Estimates, from a fitted model

Table. ML-estimated bulk modulus K [GPa].
neodymium dioxide, 156
CsCl3, 8.9
SiRhAs, 160
Mg2SiS4, 60
Te6Ge5, 34.5
Ga0.539V2.99Sb0.01Se4, 85
CsErO2, 88
CaNaCd2H7, 31.1
Ni3WO6, 180
Zr0.06Sc0.94F3.1, 63
Mn3O, 119
Mn3Cr2Cl12, 23.6
Mo4Gd2Co3C3 (space group C2/c), 187
Na0.9218K0.0802Al1.024Si1.979O6, 133
BaBiO2Br (space group I4/mmm), 40.3
Zr2AlMn, 114